{"compound": "ferroelectric orthorhombic HfO2(110)/Ca4P2O(101)", "method": "ML-r²SCAN+rVV10", "interfacial dipole energy [eV]": 0.53}
{"compound": "La2Pd2O5(110)/AgAlS2(110), lattice match 2", "method": "ML-r²SCAN+rVV10", "interfacial dipole energy [eV]": -2.27}
{"compound": "CdBr2(0001) [4H polytype]/Na2Se(111)", "method": "ML-r²SCAN+rVV10", "interfacial dipole energy [eV]": 0.18}
{"compound": "BaPd(010)/AlAs(110)", "method": "ML-r²SCAN+rVV10", "interfacial dipole energy [eV]": -2.29}
{"compound": "Ga3PO7(11-20)/RbLaO2(10-14), lattice match 2", "method": "ML-r²SCAN+rVV10", "interfacial dipole energy [eV]": 2.98}
{"compound": "NiF2(101)/MgAl2O4(100), lattice match 2", "method": "ML-r²SCAN+rVV10", "interfacial dipole energy [eV]": -0.44}
{"compound": "Au(110)/KLaTe2(10-14)", "method": "ML-r²SCAN+rVV10", "interfacial dipole energy [eV]": 1.40}
{"compound": "Cs2S3(110)/c-BN(100)", "method": "ML-r²SCAN+rVV10", "interfacial dipole energy [eV]": -1.45}
{"compound": "KCl(100)/NdOBr(001)", "method": "ML-r²SCAN+rVV10", "interfacial dipole energy [eV]": -0.22}
{"compound": "C2/c SrSiO3(11-1) on P21/c ZrO2(11-1)", "method": "ML-r²SCAN+rVV10", "interfacial dipole energy [eV]": -0.88}
{"compound": "Rb2HgO2(001)/Ba3P4(110)", "method": "ML-r²SCAN+rVV10", "interfacial dipole energy [eV]": -1.96}
{"compound": "SrZnF4(001)/Sr2TiO4(001)", "method": "ML-r²SCAN+rVV10", "interfacial dipole energy [eV]": 2.13}
{"compound": "LaSb5O12(10-11)/hexagonal MoTe2(0001)", "method": "ML-r²SCAN+rVV10", "interfacial dipole energy [eV]": 0.55}
{"compound": "TiC(100)/CaP(10-10)", "method": "ML-r²SCAN+rVV10", "interfacial dipole energy [eV]": 1.66}
{"compound": "rhombohedral LaAlO3(10-14)/Ba3As14(010)", "method": "ML-r²SCAN+rVV10", "interfacial dipole energy [eV]": -0.49}
{"compound": "Y2GeO5(10-1)/Rb2Te(111)", "method": "ML-r²SCAN+rVV10", "interfacial dipole energy [eV]": 1.68}